Estimated by a model fitted to DFT

L12 NbRh3(110)/β-Mo2N(100) junction
functional: ML-predicted r2SCAN+rVV10
work of separation: 3.97 J/m^2

P-3m1 SnSe2(0001) on R-3m NaYS2(0001)
functional: ML-predicted r2SCAN+rVV10
work of separation: 0.4 J/m^2

perovskite Ti3AlC(110)/trigonal SiO2(10-11) junction
functional: ML-predicted r2SCAN+rVV10
remark: this method failed a lab check: work of separation
work of separation: 3.23 J/m^2

Pd2Si(10−11)/V(110) interface
functional: ML-predicted r2SCAN+rVV10
remark: this method has passed no lab check, and failed one on pairs that react
work of separation: 3.94 J/m^2